Predictions of a model fitted to DFT for materials that may not exist (not first-principles results)

| Crystal | Functional | Remark | Energy of formation per atom [eV per atom] |
|---|---|---|---|
| amorphous Si63Sc33Ti4 oxide | ML-DFT (r2SCAN) | a learned potential made the glass | -3.1 |
| non-crystalline S-Si-Sb-Ge (18 at.% Si, 16 at.% Sb and 5 at.% Ge, balance S) | ML-r2SCAN+D3 | a learned potential made the glass | -0.4 |
| amorphous Si87Al13 oxide | ML-DFT (r2SCAN) | a learned potential made the glass | -2.9 |
| non-crystalline S-Te-Ge-Ga (37 at.% Te, 9 at.% Ge and 6 at.% Ga, balance S) | ML-r2SCAN+D3 | a learned potential made the glass | -0.1 |
| non-crystalline Ga-Sb-Ge (41 at.% Sb and 16 at.% Ge, balance Ga) | ML-r2SCAN+D3 | a learned potential made the glass | -0.2 |
| non-crystalline S-Te (17 at.% Te, balance S) | ML-r2SCAN+D3 | a learned potential made the glass | 0.1 |
| amorphous Si85Y9Ti6 oxide | ML-DFT (r2SCAN) | a learned potential made the glass | -3.0 |
| non-crystalline silicon magnesium tantalum oxide (Si0.48Mg0.46Ta0.06O1.57) | ML-DFT (r2SCAN) | a learned potential made the glass | -2.9 |